# Values estimated by a neural network for materials that may not exist

Ca1 O7 P2 Pd1 (Imma) was studied in ML-r2SCAN, quasi-harmonic to first order, where its direction-averaged linear expansion coefficient αL(300 K) computed with the r2SCAN functional equals 8.6 ppm/K.

O6 Pb1 Sr2 Ti1 (P2_1/c) was studied in ML-r2SCAN, quasi-harmonic to first order, where its direction-averaged linear expansion coefficient αL(300 K) computed with the r2SCAN functional equals 9.3 ppm/K.

Within ML-r²SCAN, Co1 O4 Sb2 (P4_2/m) is found to have an orientation-averaged linear expansion coefficient α(300 K) of 9.1 ppm/K.

Ni1 P2 Ti1 (Pnma) was studied in ML-r2SCAN, quasi-harmonic to first order, where its direction-averaged linear expansion coefficient αL(300 K) computed with the r2SCAN functional equals 10.5 ppm/K.

Within ML-r²SCAN, Bi2 C1 Ir2 Mg5 Si4 (P6_422) is found to have an orientation-averaged linear expansion coefficient α(300 K) of 10.3 ppm/K.

Within ML-r2SCAN, quasi-harmonic to first order, Al31ZnSb28P4 (Cm) is found to have a direction-averaged linear expansion coefficient αL(300 K) computed with the r2SCAN functional of 5.1 ppm/K.

Cu2 O5 Y2 (Pna2_1) was studied in ML-r2SCAN, quasi-harmonic to first order, where its direction-averaged linear expansion coefficient αL(300 K) computed with the r2SCAN functional equals 6.9 ppm/K.

Be10 La3 N12 Ti2 Y1 (P2_1/c) was studied in ML-r²SCAN, where its orientation-averaged linear expansion coefficient α(300 K) equals 8.0 ppm/K.

Within ML-r2SCAN, quasi-harmonic to first order, As1 Os1 Se1 (P2_1/c) is found to have a direction-averaged linear expansion coefficient αL(300 K) computed with the r2SCAN functional of 6.0 ppm/K.

La3 N1 Pt1 Te1 (P2_1/m) was studied in ML-r²SCAN, where its orientation-averaged linear expansion coefficient α(300 K) equals 10.7 ppm/K.

Nb10V5Si9 (P4/mmm) was studied in ML-r2SCAN, quasi-harmonic to first order, where its direction-averaged linear expansion coefficient αL(300 K) computed with the r2SCAN functional equals 6.8 ppm/K.

Ir3 Sc5 (C2/m) was studied in ML-r2SCAN, quasi-harmonic to first order, where its direction-averaged linear expansion coefficient αL(300 K) computed with the r2SCAN functional equals 9.5 ppm/K.